Neural-network predictions for real and hypothetical materials (not calculations):

## tetragonal Sc4Ni2Cu3 [P4/nmm]
ML-r2SCAN results
shear modulus μ: 38.8 GPa

## KTa0.75Nb0.25O3–YInO3 heterointerface on a (001) BaSnO3 substrate
an ML model of a dielectric-dependent hybrid with spin–orbit coupling results
remark: this method failed a lab check
conduction-band edge of the second layer above that of the first layer: 1.22 eV

## hexagonal SmAgSi [P-62m]
ML-HSE06 results
remark: 4f levels left out
estimated VBM–CBM gap: 0.00 eV

## In0.125Al0.375Ga0.5P–AlP heterointerface on a (001) GaP substrate
ML-HSE06 with spin–orbit coupling results
remark: this method failed a lab check
conduction-band edge of the second layer above that of the first layer: -0.35 eV

## hexagonal Mg3Pt2Sn2 [P63/mmc]
ML-r2SCAN results
enthalpy of formation: -0.64 eV atom⁻¹

## monoclinic Ac4Si2AsO8Br [P21/m]
ML-r2SCAN+rVV10 results
compression modulus: 88 GPa

## orthorhombic Ni3PdO4 [Pmc21]
ML-r2SCAN results
electron band mass: 1.68 mₑ

## Cd(0001) in contact with N-ended tungsten carbide-type TaN(10−12)
ML-r2SCAN+rVV10 results
remark: this method failed a lab check
interfacial cleavage energy: 0.99 J/m²

## GaAs0.4375Sb0.5625–Zn0.0625Mg0.9375Se heterointerface on a (001) InP substrate
ML-HSE06 with spin–orbit coupling results
remark: this method failed a lab check
conduction-band edge of the second layer above that of the first layer: 0.42 eV

## Cu2ZnSnS4 [P-42m], Li on Zn's site, in the growth that favours it most
ML-r2SCAN+rVV10 with HSE06 band edges results
remark: further charges may be stable
formation energy with the Fermi level at midgap: 0.26 eV

## PbTiO3–LaScO3 heterointerface on a (001) LaScO3 substrate
an ML model of a dielectric-dependent hybrid with spin–orbit coupling results
remark: this method failed a lab check
valence-band edge of the first layer above that of the second layer: 1.11 eV

## Rh(111) in contact with WSi2(001)
ML-r2SCAN+rVV10 results
remark: this method failed a lab check
interfacial cleavage energy: 5.10 J/m²

## amorphous Ta62Pb20Ti18 oxide
ML-r2SCAN+rVV10 results
remark: a learned potential made the glass
density: 7.29 g cm⁻³

## monoclinic La3Y3Si6Au4 [C2/m]
ML-r2SCAN results
estimated VBM–CBM gap: 0.00 eV

## amorphous LaAlSiTiOx (La:Al:Si:Ti = 47:27:16:10)
ML-r2SCAN results
remark: a learned potential made the glass
formation energy per atom (ΔEf): -3.42 eV atom⁻¹

## Ag2HgSiSe3S [Cm]
ML-HSE06 results
estimated VBM–CBM gap: 1.14 eV

## La(100) (Fm-3m) on top of BaO2(001) (I4/mmm)
ML-r2SCAN+rVV10 results
remark: this method failed a lab check
work of separation (WoS): 6.11 J/m²

## trigonal Sc8Nb16Sn7Au [P-3m1], (10-11) face
ML-PBEsol results
electron work function: 3.68 eV

## I4/mcm V5Si3(110) on Fm-3m SrF2(110)
ML-r2SCAN+rVV10 with HSE06 band edges results
remark: this method failed a lab check
Schottky barrier Φn: 2.08 eV

## amorphous gallium aluminum yttrium oxide (Al/(Ga+Al+Y) = 0.26, Y/(Ga+Al+Y) = 0.18)
ML-HSE06 results
remark: a learned potential made the glass
estimated bandgap energy with band tails included: 4.57 eV

## Be3SSe2 [P-1]
ML-r2SCAN results
high-frequency dielectric constant ε∞ (r2SCAN): 5.33

## orthorhombic copper tetraborate [Cmcm]
ML-r2SCAN+U results
effective mass (holes): 6.0 mₑ

## CsLi2FeGeO4 [Ima2]
ML-PBEsol results
shear modulus μ: 27.2 GPa

## Al0.25Ga0.75N/In0.3125Al0.4375Ga0.25N on GaN(0001)
ML-HSE06 with spin–orbit coupling results
remark: this method failed a lab check
conduction-band edge of the second layer above that of the first layer: -0.70 eV

## amorphous Si11Ge12Te31Se46
ML-r2SCAN results
remark: a learned potential made the glass
DC dielectric constant: 11.5

## tetragonal HfSn2O4 [P42/mbc], 300 K
ML-r2SCAN results
monoisotopic lattice thermal conductivity: 4.6 W m-1 K-1

## IrAuO2 [Cmmm]
ML-r2SCAN results
enthalpy of formation: -0.41 eV atom⁻¹

## tetragonal Sc4WRu5 [P4/mmm], (001) face
ML-PBEsol results
electron work function: 2.95 eV

## orthorhombic Cr3Rh2O12 [Pbcn]
ML-r2SCAN+U results
electron band mass: 2.8 mₑ

## amorphous Si–As–S (3 at.% Si, 37 at.% As and 60 at.% S)
ML-HSE06 results
remark: a learned potential made the glass
estimated band gap excluding tail states: 2.76 eV

## 6H-SiC(0001)–PtBi2 interface
ML-r2SCAN with HSE06 band edges results
remark: this method failed a lab check
Schottky barrier Φn: 1.29 eV

## Mg3Zn3SeS5 [Pmc21]
ML-HSE06 results
ion-clamped dielectric constant: 4.44